Machine-learned estimates follow: all values approximate what the named method would give, and none is a calculation or measurement. Some random noise has been added.

With estimated r²SCAN, the segregation energy per dopant atom for the amorphous Al0.8Y0.2O1.5/Ge (001) heterointerface hosting a single iron interstitial (remark: an idealized interface; a learned potential made the glass) is -1.13 eV.
For the Cr (110)/α-cristobalite-structured SiO2 (101) junction incorporating 1/2 ML of phosphorus (remark: not checked against measurements), the estimated r²SCAN relaxed adhesion energy (work per area to split the interface, minimized over which surface keeps the impurity) is 0.1 J/m².
For reference, the estimated HSE06 binding energy (positive if they attract) (between neutral defects) for a complex of a Mn atom occupying a Hf lattice site and an Al atom occupying a Hf lattice site (MnHf–AlHf) in monoclinic hafnia is about 0.8 eV.
The segregation energy per atom (most stable interface position minus a position inside the semiconductor) that estimated r²SCAN assigns to the cobalt interstitial at the interface of amorphous La0.6Sc0.4O1.5 on SiGe (001) (remark: an idealized interface; a learned potential made the glass) is about -1.32 eV.
Entry for scandium at an interstitial site next to bromine substituting for carbon (Sc(i)–Br(C)) in 3C-silicon carbide (F-43m, no. 216): estimated HSE06 binding energy Eb (neutral pair from neutral constituents, energy cost of separating the pair) = -0.5 eV.
We consider a C interstitial paired with a P atom occupying an O lattice site in m-hafnium oxide, for which the estimated HSE06 E_bind (energy cost of separating the pair) for neutral pair from neutral constituents is 1.72 eV.
The estimated HSE06 data give the binding energy of the complex for neutral defects (positive if bound) for S on As's site next to interstitial Na in zinc-blende AlAs (F-43m) as 0.38 eV.
Going by estimated r2SCAN+rVV10, the work of separation for β-gallia-structured Al2O3 (100) covered first with 12.3 atoms/nm² of hydrogen and then with Ni (111) (remark: this method failed a lab check: a work of adhesion's change between two substrates) should be 0.40 J/m².
Estimated relaxed work of separation for Ta (110) on tetragonal zirconia-structured ZrO2 (101) with 13.2 atoms of carbon per square nanometre trapped beneath the film (remark: this method failed a lab check: a work of adhesion's change between two substrates) (estimated r2SCAN+rVV10): 0.52 J/m².
For the manganese interstitial at the junction of Yb and Si (001) (remark: an idealized interface), estimated r²SCAN gives the dopant segregation energy (best interface site relative to the semiconductor interior, negative if the interface is preferred) as -1.65 eV.
Density functional theory with estimated HSE06 puts the binding energy (positive if they attract) (between neutral defects) for a complex of niobium at an interstitial site and cobalt at an interstitial site in alpha-Al2O3 (R-3c) at 1.5 eV.
